Learned estimates of DFT results for materials that may not exist.

We ran ML-DFT-r2SCAN on a dilute Sb solute in Nb (space group Im-3m) and found that its heat of solution from its element is -1.06 eV.